Read every value below as a machine-learned estimate of what the stated method would give, not as a calculation or measurement. Some random noise has been added.

Property: segregation energy (negative when the best interface site is more stable than a site inside the semiconductor); system: Au$_{2}$Ga (relaxed from COD 1510410) on Ge (001) with an extra C atom between lattice sites at the interface (remark: an idealized interface); ML-predicted r2SCAN value: -2.2 eV.
The stepwise interstitial binding energy for an interstitial Cu atom attached to a vacancy whose nearest neighbours include two Ga in diamond cubic Si (remark: all defects neutral), according to ML-predicted HSE06, is about 3.0 eV.
Within the ML-predicted r2SCAN approximation, the bulk-to-interface transfer energy (dopant energy at the best interface site minus that in the semiconductor) for an extra Nb atom between lattice sites at the interface that Si (001) forms with a-Hf$_{0.6}$Mg$_{0.4}$O$_{1.6}$ (remark: an idealized interface; a learned potential made the glass) takes the value about 0.1 eV.
Evaluating the pairing energy (neutral pair from neutral constituents, positive = bound) for O-site Se neighboring a Fe interstitial in monoclinic ordered Hf<sub>0.5</sub>Zr<sub>0.5</sub>O<sub>2</sub> (Pc, chemically ordered alloy) with ML-predicted HSE06 gives 0.5 eV.
